c-BN(110)–PdPb2 interface
functional: ML-r2SCAN meta-GGA
interface energy: 3.52 J/m²

YPd3 on Cd2SeTe(001)
functional: ML-r2SCAN meta-GGA
interface energy: 0.15 J/m²

ZnSe(001)–NiB interface
functional: ML-r2SCAN meta-GGA
interface energy: 1.29 J/m²

RhPb on CdZnTe2(001)
functional: ML-r2SCAN meta-GGA
interface energy: 0.49 J/m²

TiIr on BeTe(110)
functional: ML-r2SCAN meta-GGA
interface energy: 0.80 J/m²

F-terminated diamond(111)–CoSi2 interface
functional: ML-r2SCAN meta-GGA
interface energy: -3.77 J/m²

Ca5Ge3 on Si(110)
functional: ML-r2SCAN meta-GGA
interface energy: 0.44 J/m²

AlGaN2(0001)–ScNiGa2 interface
functional: ML-r2SCAN meta-GGA
interface energy: 0.47 J/m²

YCu5 on In2AsP(001)
functional: ML-r2SCAN meta-GGA
interface energy: -0.08 J/m²

AlGaN2(000-1)–ScSb interface
functional: ML-r2SCAN meta-GGA
interface energy: 0.38 J/m²

α-Ga2O3(0001)–Ti2Pd interface
functional: ML-r2SCAN meta-GGA
interface energy: -3.56 J/m²

N-terminated diamond(100)–Be4B interface
functional: ML-r2SCAN meta-GGA
interface energy: 1.89 J/m²